Machine-learning estimates, not calculations

surrogate HSE06 run on orthorhombic Si2N2O, Mg_Si-N_O complex finished: binding energy (positive if they attract) (between neutral defects) = 1.58 eV